# Output of a DFT surrogate for known or invented materials (not calculations)

Q: What does ML-r2SCAN+rVV10 with HSE06 band edges give for the cubic SiGe(110)/tetragonal CuGaSe2(101) interface?
A: The E_c(SiGe) - E_c(CuGaSe2) is 0.28 eV.

Q: What does ML-r2SCAN+rVV10 with HSE06 band edges give for the tetragonal CuInTe2(110)/orthorhombic As2O5(110) interface?
A: The E_c(CuInTe2) - E_c(As2O5) is -0.03 eV.

Q: What does ML-r2SCAN+rVV10 with HSE06 band edges give for the rhombohedral LaCuO2(01-12)/hexagonal BaAgP(10-10) interface?
A: The E_c(LaCuO2) - E_c(BaAgP) is 0.82 eV.

Task: estimate the ML-r2SCAN+rVV10 with HSE06 band edges result for the orthorhombic SrSnO3(010)/orthorhombic FeP2(101) interface.
Answer: E_c(SrSnO3) - E_c(FeP2) -0.22 eV

Q: What does ML-r2SCAN+rVV10 with HSE06 band edges give for the SnSe(111) [Cmcm]/SiC(100) [F-43m] interface, coincidence cell 2?
A: The E_c(SnSe) - E_c(SiC) is -0.23 eV.

Q: What does ML-r2SCAN+rVV10 with HSE06 band edges give for the rhombohedral CrBr3(0001)/cubic PbSe(100) interface?
A: The E_c(CrBr3) - E_c(PbSe) is 0.10 eV.

Task: estimate the ML-r2SCAN+rVV10 with HSE06 band edges result for the orthorhombic CaSO4(001)/monoclinic As2Se3(010) interface.
Answer: E_c(CaSO4) - E_c(As2Se3) 3.71 eV

Task: estimate the ML-r2SCAN+rVV10 with HSE06 band edges result for the cubic K2Pt(110)/orthorhombic SrCaGe(100) interface.
Answer: E_c(K2Pt) - E_c(SrCaGe) -0.41 eV

Task: estimate the ML-r2SCAN+rVV10 with HSE06 band edges result for the orthorhombic Cu2CdSiSe4(110)/rhombohedral BaNiF6(11-20) interface.
Answer: E_c(Cu2CdSiSe4) - E_c(BaNiF6) 0.55 eV

Task: estimate the ML-r2SCAN+rVV10 with HSE06 band edges result for the rhombohedral NaBiO3(0001)/rhombohedral GeSb2Te4(0001) interface.
Answer: E_c(NaBiO3) - E_c(GeSb2Te4) -0.25 eV

Task: estimate the ML-r2SCAN+rVV10 with HSE06 band edges result for the SiC(110) [F-43m]/tetragonal CuAlS2(101) interface, coincidence cell 2.
Answer: E_c(SiC) - E_c(CuAlS2) -1.27 eV

Task: estimate the ML-r2SCAN+rVV10 with HSE06 band edges result for the monoclinic PrNbO4(010)/rhombohedral La2GeI2(0001) interface (remark: 4f levels left out).
Answer: E_c(PrNbO4) - E_c(La2GeI2) 1.79 eV

Q: What does ML-r2SCAN+rVV10 with HSE06 band edges give for the rhombohedral NaScO2(0001)/orthorhombic Ag3PS4(110) interface?
A: The E_c(NaScO2) - E_c(Ag3PS4) is 3.29 eV.

Q: What does ML-r2SCAN+rVV10 with HSE06 band edges give for the cubic SrZrO3(100)/orthorhombic Li2PdO2(001) interface?
A: The E_c(SrZrO3) - E_c(Li2PdO2) is 1.10 eV.

Task: estimate the ML-r2SCAN+rVV10 with HSE06 band edges result for the cubic MgSc2S4(110)/SnO2(001) [I-42d] interface.
Answer: E_c(MgSc2S4) - E_c(SnO2) 0.85 eV

Q: What does ML-r2SCAN+rVV10 with HSE06 band edges give for the tetragonal MgSb2O6(001)/rhombohedral RbYS2(0001) interface?
A: The E_c(MgSb2O6) - E_c(RbYS2) is -2.51 eV.

Task: estimate the ML-r2SCAN+rVV10 with HSE06 band edges result for the cubic CsF(100)/cubic AlP(100) interface.
Answer: E_c(CsF) - E_c(AlP) 0.93 eV

Q: What does ML-r2SCAN+rVV10 with HSE06 band edges give for the tetragonal Zr3GeO8(001)/cubic InP(110) interface?
A: The E_c(Zr3GeO8) - E_c(InP) is 1.29 eV.

Task: estimate the ML-r2SCAN+rVV10 with HSE06 band edges result for the trigonal GeO2(10-10)/hexagonal ZnO(0001)B interface, coincidence cell 2.
Answer: E_c(GeO2) - E_c(ZnO) 1.42 eV

Q: What does ML-r2SCAN+rVV10 with HSE06 band edges give for the cubic AlP(110)/cubic MgRh2O4(110) interface?
A: The E_c(AlP) - E_c(MgRh2O4) is -0.50 eV.

Q: What does ML-r2SCAN+rVV10 with HSE06 band edges give for the cubic KI(100)/cubic InP(110) interface?
A: The E_c(KI) - E_c(InP) is 1.89 eV.

Task: estimate the ML-r2SCAN+rVV10 with HSE06 band edges result for the orthorhombic CaBr2(100)/rhombohedral RbErO2(10-14) interface (remark: 4f levels left out).
Answer: E_c(CaBr2) - E_c(RbErO2) -1.26 eV

Task: estimate the ML-r2SCAN+rVV10 with HSE06 band edges result for the monoclinic Bi2O3(010)/orthorhombic BiGaO3(001) interface.
Answer: E_c(Bi2O3) - E_c(BiGaO3) 0.52 eV

Q: What does ML-r2SCAN+rVV10 with HSE06 band edges give for I-42d CuBSe2(110) on Cmce FeSi2(010)?
A: The E_c(CuBSe2) - E_c(FeSi2) is 0.65 eV.

Task: estimate the ML-r2SCAN+rVV10 with HSE06 band edges result for the cubic KCl(110)/tetragonal CuGaSe2(101) interface, coincidence cell 2.
Answer: E_c(KCl) - E_c(CuGaSe2) 2.23 eV

Q: What does ML-r2SCAN+rVV10 with HSE06 band edges give for the hexagonal BN(0001)/cubic CaS(100) interface?
A: The E_c(BN) - E_c(CaS) is 0.67 eV.

Task: estimate the ML-r2SCAN+rVV10 with HSE06 band edges result for P3m1 CuScS2(11-20) on R-3m NaYS2(0001).
Answer: E_c(CuScS2) - E_c(NaYS2) -0.63 eV

Q: What does ML-r2SCAN+rVV10 with HSE06 band edges give for the cubic Ar(110)/HfO2(010) [Pbca] interface?
A: The E_c(Ar) - E_c(HfO2) is 1.77 eV.

Task: estimate the ML-r2SCAN+rVV10 with HSE06 band edges result for the hexagonal Na3Sb(10-10)/tetragonal InGaP2(112) [zincblende (110)] interface.
Answer: E_c(Na3Sb) - E_c(InGaP2) -0.45 eV

Task: estimate the ML-r2SCAN+rVV10 with HSE06 band edges result for the orthorhombic Li2PdO2(001)/cubic RbCl(100) interface.
Answer: E_c(Li2PdO2) - E_c(RbCl) -0.52 eV

Q: What does ML-r2SCAN+rVV10 with HSE06 band edges give for the TiO2(100) [P42/mnm]/tetragonal Cu2CdSiTe4(001) interface?
A: The E_c(TiO2) - E_c(Cu2CdSiTe4) is -0.57 eV.

Q: What does ML-r2SCAN+rVV10 with HSE06 band edges give for the orthorhombic FeAs2(101)/tetragonal BiOBr(001) interface?
A: The E_c(FeAs2) - E_c(BiOBr) is 1.12 eV.